1. Sr₂Sb₂O₅ (space group Pnma, #62): ML-r²SCAN (remark: without LO-TO splitting) highest optical phonon frequency at Γ 736 cm⁻¹
2. interface between Sc₃RuC₄ and O-terminated diamond(111): ML-r2SCAN with HSE06 band edges (remark: this method failed a lab check) electron Schottky barrier 3.89 eV
3. interface between HfW₂ and Si(111): ML-r2SCAN with HSE06 band edges (remark: this method failed a lab check) electron Schottky barrier 0.34 eV
4. Te12As16W8SeS3 (space group R3), (10-14) surface: an ML model of the study of adsorption in HSE06 (starting from r2SCAN's structures) ΔE_S* (HSE06) -0.37 eV